{"compound": "Si0.71875Ge0.21875Sn0.0625/Si0.59375Ge0.3125Sn0.09375 on Ge0.9Sn0.1(001)", "method": "ML-HSE06 + spin-orbit coupling", "remark": "this method failed a lab check", "hole barrier from the first layer into the second [eV]": -0.06}
{"compound": "interface of AlₓGa₁₋ₓAs (x = 0.3125) with InₓAl₁₋ₓP (x = 0.375), (110) orientation, at the in-plane lattice constant of Al₀.₁₂₅Ga₀.₈₇₅As", "method": "ML-HSE06 + spin-orbit coupling", "remark": "this method failed a lab check", "hole barrier from the first layer into the second [eV]": 0.64}
{"compound": "In0.8125Al0.125Ga0.0625As/In0.625Al0.125Ga0.25As0.0625P0.9375 on Ge(110)", "method": "ML-HSE06 + spin-orbit coupling", "remark": "this method failed a lab check", "hole barrier from the first layer into the second [eV]": 0.69}
{"compound": "In0.125Al0.6875Ga0.1875N/In0.125Ga0.875N on AlN(0001)", "method": "ML-HSE06 + spin-orbit coupling", "remark": "this method failed a lab check", "hole barrier from the first layer into the second [eV]": -0.56}
{"compound": "In0.5Ga0.5As/In0.125Al0.875As0.25P0.75 on GaAs(001)", "method": "ML-HSE06 + spin-orbit coupling", "remark": "this method failed a lab check", "hole barrier from the first layer into the second [eV]": 0.93}
{"compound": "interface of AlP with Al₀.₄₃₇₅Ga₀.₅₆₂₅As₀.₅₆₂₅P₀.₄₃₇₅, (001) orientation, at the in-plane lattice constant of InP", "method": "ML-HSE06 + spin-orbit coupling", "remark": "this method failed a lab check", "hole barrier from the first layer into the second [eV]": -0.46}
{"compound": "interface of GaAs₁₋ₓSbₓ (x = 0.25) with InₓAl₁₋ₓAs (x = 0.25), (001) orientation, at the in-plane lattice constant of GaAs", "method": "ML-HSE06 + spin-orbit coupling", "remark": "this method failed a lab check", "hole barrier from the first layer into the second [eV]": 0.72}
{"compound": "In0.3125Ga0.6875As0.75Sb0.25/Hg0.625Zn0.375Se on GaAs(001)", "method": "ML-HSE06 + spin-orbit coupling", "remark": "this method failed a lab check", "hole barrier from the first layer into the second [eV]": 0.66}
{"compound": "interface of InₓAl₁₋ₓAs (x = 0.8125) with GaAs₁₋ₓSbₓ (x = 0.625), (001) orientation, at the in-plane lattice constant of InP", "method": "ML-HSE06 + spin-orbit coupling", "remark": "this method failed a lab check", "hole barrier from the first layer into the second [eV]": -0.53}
{"compound": "In0.5625Ga0.4375As0.9375P0.0625/InAs on InP(001)", "method": "ML-HSE06 + spin-orbit coupling", "remark": "this method failed a lab check", "hole barrier from the first layer into the second [eV]": -0.16}
{"compound": "interface of AlAs₁₋ₓPₓ (x = 0.375) with InP, (110) orientation, at the in-plane lattice constant of In₀.₅Al₀.₅P", "method": "ML-HSE06 + spin-orbit coupling", "remark": "this method failed a lab check", "hole barrier from the first layer into the second [eV]": -0.41}
{"compound": "interface of Al₀.₅Ga₀.₅As₀.₆₂₅P₀.₃₇₅ with InₓAl₁₋ₓP (x = 0.8125), (001) orientation, at the in-plane lattice constant of GaAs", "method": "ML-HSE06 + spin-orbit coupling", "remark": "this method failed a lab check", "hole barrier from the first layer into the second [eV]": 0.08}
{"compound": "Hg0.375Cd0.125Mg0.5Te/Hg0.5625Cd0.4375Te on MgTe(001)", "method": "ML-HSE06 + spin-orbit coupling", "remark": "this method failed a lab check", "hole barrier from the first layer into the second [eV]": -0.42}
{"compound": "interface of Ge with In₀.₇₅Al₀.₀₆₂₅Ga₀.₁₈₇₅P, (110) orientation, at the in-plane lattice constant of MgS", "method": "ML-HSE06 + spin-orbit coupling", "remark": "this method failed a lab check", "hole barrier from the first layer into the second [eV]": 0.93}
{"compound": "interface of Al₀.₈₇₅Ga₀.₁₂₅P₀.₅₆₂₅Sb₀.₄₃₇₅ with AlAs₁₋ₓPₓ (x = 0.3125), (001) orientation, at the in-plane lattice constant of InP", "method": "ML-HSE06 + spin-orbit coupling", "remark": "this method failed a lab check", "hole barrier from the first layer into the second [eV]": 0.39}
{"compound": "Hg0.6875Zn0.1875Cd0.125S0.0625Te0.9375/Cd0.125Mg0.875Te on CdTe(001)", "method": "ML-HSE06 + spin-orbit coupling", "remark": "this method failed a lab check", "hole barrier from the first layer into the second [eV]": 0.89}
{"compound": "In0.1875Al0.5Ga0.3125As/Si on GaAs(110)", "method": "ML-HSE06 + spin-orbit coupling", "remark": "this method failed a lab check", "hole barrier from the first layer into the second [eV]": -0.08}
{"compound": "interface of In₀.₈₁₂₅Ga₀.₁₈₇₅As₀.₃₁₂₅P₀.₆₈₇₅ with ZnₓCd₁₋ₓSe (x = 0.75), (110) orientation, at the in-plane lattice constant of Al₀.₁₈₇₅Ga₀.₈₁₂₅Sb", "method": "ML-HSE06 + spin-orbit coupling", "remark": "this method failed a lab check", "hole barrier from the first layer into the second [eV]": 0.52}
{"compound": "interface of InₓGa₁₋ₓP (x = 0.25) with Si₁₋ₓGeₓ (x = 0.375), (001) orientation, at the in-plane lattice constant of GaP", "method": "ML-HSE06 + spin-orbit coupling", "remark": "this method failed a lab check", "hole barrier from the first layer into the second [eV]": -0.46}
{"compound": "GaAs0.5625Sb0.4375/Cd0.75Mg0.25S0.5Se0.5 on InP(001)", "method": "ML-HSE06 + spin-orbit coupling", "remark": "this method failed a lab check", "hole barrier from the first layer into the second [eV]": 1.62}
{"compound": "interface of GaAs₁₋ₓSbₓ (x = 0.875) with Al₀.₆₂₅Ga₀.₃₇₅As₀.₆₈₇₅Sb₀.₃₁₂₅, (001) orientation, at the in-plane lattice constant of In₀.₇₅Al₀.₂₅As", "method": "ML-HSE06 + spin-orbit coupling", "remark": "this method failed a lab check", "hole barrier from the first layer into the second [eV]": 0.55}
{"compound": "In0.3125Al0.375Ga0.3125N/ZnO on Al0.625Ga0.375N(0001)", "method": "ML-HSE06 + spin-orbit coupling", "remark": "this method failed a lab check", "hole barrier from the first layer into the second [eV]": 0.01}
{"compound": "In0.0625Al0.9375N/In0.0625Al0.625Ga0.3125N on GaN(0001)", "method": "ML-HSE06 + spin-orbit coupling", "remark": "this method failed a lab check", "hole barrier from the first layer into the second [eV]": -0.19}
{"compound": "interface of InₓGa₁₋ₓSb (x = 0.5) with InₓAl₁₋ₓSb (x = 0.3125), (001) orientation, at the in-plane lattice constant of InP", "method": "ML-HSE06 + spin-orbit coupling", "remark": "this method failed a lab check", "hole barrier from the first layer into the second [eV]": 0.36}